Sr8La4Be3Zn4Si2 (space group C222) by ML-r²SCAN -> stiffness coefficient c44 15.6 GPa
Bi3Ga4S3O21 (space group P-1) by ML-r²SCAN -> lattice contribution to the static dielectric constant 14.7
Mn-Pt-In compound MnPtIn (space group P6_3/mmc) by ML-r²SCAN -> vibrational free energy F_vib at T = 1000 K -476 meV atom⁻¹
Mg3Al3Si3Rh4C3 (space group Cmcm) by ML-r²SCAN -> absorptive part ε2 of the interband dielectric function averaged from 800 to 2500 nm 26.4